Estimates, from a fitted model

Columns: ML-estimated electron affinity [electronvolts]; ML-estimated formation enthalpy [eV/atom]; ML-estimated bulk modulus B [GPa]
Cs4Si9Se9 is 2.24 -0.73 17.6
Zn0.4Sn1.6N2 is 4.14 0.02 122
In2SnTe4 is 4.37 -0.36 25.8
MgTeH10C3N2 is 2.25 -0.25 13.5
Ta2PdSe2O4 is 4.81 -1.92 104
Na2Mn2InPAs2 is 3.30 -0.50 39.3
Zn1.4Sn0.6O2 (P63mc, no. 186) is 3.44 -1.62 76
K2RbAs is 1.19 -0.46 16.4